samarium aluminum carbide SmAl₂C₂ in P3̄m1 | ML-r2SCAN meta-GGA | mean sound speed: 5.17 km/s
CsSbUO6 in Imma | ML-r2SCAN meta-GGA | density: 6.28 g/cm³